Machine-learning estimates, not calculations

ML-r2SCAN+rVV10 run on I4/m Ba2CaWO6(112) on Pnma LaInO3(001) finished: work per unit area to separate the interface into two free surfaces = 2.49 J/m2
ML-r2SCAN+rVV10 run on P4/mmm TiAl(101) on C2/m Ga2O3(100) (remark: this method failed a lab check: work of separation) finished: work per unit area to separate the interface into two free surfaces = 1.41 J/m2
ML-r2SCAN+rVV10 run on Pm-3n Nb3Au(111) on P-3m1 La2O2S(0001) (remark: this method failed a lab check: work of separation) finished: work per unit area to separate the interface into two free surfaces = 2.58 J/m2
ML-r2SCAN+rVV10 run on Ti(0001) [P63/mmc] deposited on NbO(110) [Pm-3m] finished: work per unit area to separate the interface into two free surfaces = 3.27 J/m2
ML-r2SCAN+rVV10 run on P6/mmm LaGa2(0001) on I41/a CaZnF4(001) (remark: this method failed a lab check: work of separation) finished: work per unit area to separate the interface into two free surfaces = 2.17 J/m2
ML-r2SCAN+rVV10 run on Ga(010) bonded to KTaO3(110) (cubic perovskite type) (remark: this method failed a lab check: a work of adhesion's change between two substrates) finished: reversible work per unit area to separate the interface into two free surfaces = 0.76 J/m2
ML-r2SCAN+rVV10 run on SmRh(110) [Pm-3m] deposited on CeO2(110) [Fm-3m] (remark: this method failed a lab check: work of separation) finished: work per unit area to separate the interface into two free surfaces = 2.24 J/m2
ML-r2SCAN+rVV10 run on Pm-3m TaIr3(111) on Fd-3m LaRh2(111) finished: work per unit area to separate the interface into two free surfaces = 3.76 J/m2
ML-r2SCAN+rVV10 run on InI(010) [Cmcm] deposited on BeS(100) [F-43m] finished: work per unit area to separate the interface into two free surfaces = 0.79 J/m2
ML-r2SCAN+rVV10 run on I41/amd Mo2N(001) on Fm-3m GeTe(100) (remark: this method failed a lab check: work of separation) finished: work per unit area to separate the interface into two free surfaces = 1.86 J/m2
ML-r2SCAN+rVV10 run on MgI2(0001) [P-3m1] deposited on CaIn2P2(0001) [P63/mmc] finished: work per unit area to separate the interface into two free surfaces = 0.4 J/m2
ML-r2SCAN+rVV10 run on ZrTe5(010) [Cmcm] deposited on BeTe(111)B [F-43m] (remark: this method failed a lab check: work of separation) finished: work per unit area to separate the interface into two free surfaces = 0.21 J/m2